Crystal & Space group & System & Theory & Remark & Acceptor level (−1/0) above Ev [eV] \\
\hline
Sr3In2As4 & C2/c, monoclinic & Gd on the In site & ML-HSE06 & further charges may be stable; 4f levels left out & 1.6 \\